amorphous P57Ti31Mo9W3
functional: ML-r²SCAN
remark: a learned potential made the glass
E_form: -0.7 eV/atom

amorphous Mg0.59Si0.41O1.13N0.18
functional: ML-r2SCAN+rVV10
remark: a learned potential made the glass
E_form: -2.7 eV/atom

amorphous SiO2-Al2O3-HfO2 (molar ratio 59.6:24.2:16.1)
functional: ML-r2SCAN+rVV10
remark: a learned potential made the glass
E_form: -3.1 eV/atom

amorphous N48Si52 at 2.714 g/cm³
functional: ML-r2SCAN+rVV10
remark: a learned potential made the glass
E_form: -0.8 eV/atom

amorphous C72Si28 (ρ = 1.996 g/cm³)
functional: ML-r2SCAN+rVV10
remark: a learned potential made the glass
E_form: 0.6 eV/atom

amorphous SiO2-doped La2O3 (24.6 mol% SiO2)
functional: ML-r2SCAN+rVV10
remark: a learned potential made the glass
E_form: -3.6 eV/atom

amorphous Nb2O5-doped Al2O3 (12 mol% Nb2O5)
functional: ML-r2SCAN+rVV10
remark: a learned potential made the glass
E_form: -3.2 eV/atom

amorphous Se49Ge42S9
functional: ML-r2SCAN+rVV10
remark: a learned potential made the glass
E_form: -0.2 eV/atom

amorphous HfO2/Al2O3-doped ZrO2 (11.4 mol% HfO2 and 3.6 mol% Al2O3)
functional: ML-r2SCAN+rVV10
remark: a learned potential made the glass
E_form: -3.6 eV/atom

amorphous Hf47Al43Sc10 oxynitride with 50% N
functional: ML-r2SCAN+rVV10
remark: a learned potential made the glass
E_form: -2.5 eV/atom

Zn62W29Al9 glass
functional: ML-r²SCAN
remark: a learned potential made the glass
E_form: 0.2 eV/atom

amorphous Zr0.76Y0.24O0.83N0.7
functional: ML-r2SCAN+rVV10
remark: a learned potential made the glass
E_form: -2.7 eV/atom